Output of a DFT surrogate for materials that may not exist:

P-43m Cu3VSe4(110) on Fm-3m Rb2PbCl6(110) | ML-r2SCAN+rVV10 with HSE06 band edges | valence band offset of Cu3VSe4 with respect to Rb2PbCl6: 1.87 eV
SnZrRh (P4/nmm) | ML-r2SCAN | unscreened plasma frequency: 3.40 eV
FeMn2S (P-3c1), (0001) surface | ML-r2SCAN | E_vac − EF: 4.88 eV
a-Ti0.53Ge0.47Ox | ML-r2SCAN with HSE06's shift (remark: a learned potential made the glass; this method failed a lab check) | estimated Tauc gap energy ET: 4.39 eV
yavapaiite-type BaTi(PO4)2, (100) slab, from the bulk band edges | ML-HSE06 | E_vac − E_VBM: 10.15 eV
Ti0.72Sb0.1P0.09As0.09 amorphous alloy | ML-r2SCAN with HSE06's shift (remark: a learned potential made the glass; this method failed a lab check) | estimated Tauc gap energy ET: 2.89 eV
Bi1 Cu2 V1 (I4/mmm) | ML-r2SCAN+rVV10 | unscreened plasma frequency: 3.22 eV
film of hexagonal ZnO (11-20) on tetragonal ZnGeP2 (110) | ML-r2SCAN+rVV10 (remark: this method failed a lab check) | ideal work of separation (W_sep): 1.07 J/m²